Surrogate-model predictions

| formula | space group | case | method | result |
|---|---|---|---|---|
| diamond cubic Si | Fd-3m | Ag on Si's site next to Pt on Si's site | surrogate DFT-HSE06 | pair binding energy for Ag_Si^× + Pt_Si^• -> (Ag_Si–Pt_Si)^• (positive if bound) 1.46 eV |
| monoclinic HfO2 | - | Na_Hf-V_Hf associate | ML-estimated DFT-HSE06 | pair binding energy for neutral pair from neutral constituents (positive if bound) 1.56 eV |
| GaN | - | Sc_Ga-W_Ga associate | surrogate DFT-HSE06 | pair binding energy for Sc_Ga^× + W_Ga^• -> (Sc_Ga–W_Ga)^• (positive if bound) 0.17 eV |
| Ge | - | B_Ge-C_i associate | surrogate DFT-HSE06 | pair binding energy for B_Ge′ + C_i^• -> (B_Ge–C_i)^× (positive if bound) 1.3 eV |